Estimates for ideal, clean interfaces

ML-r²SCAN+rVV10 run on cubic NiAl(110) covered by C15 PrMg2(110) finished: work of interfacial separation = 2.4 J/m²
ML-r²SCAN+rVV10 run on I4/mmm Pt2Si(101) on Fddd TiSi2(001) finished: work of interfacial separation = 3.3 J/m²
ML-r²SCAN+rVV10 run on ε-ZnO2H2(001) covered by orthorhombic CaSO4(010) finished: work of interfacial separation = 1 J/m²
ML-r²SCAN+rVV10 run on tetragonal PdHg(101) covered by cubic TiC(100) finished: work of interfacial separation = 1.6 J/m²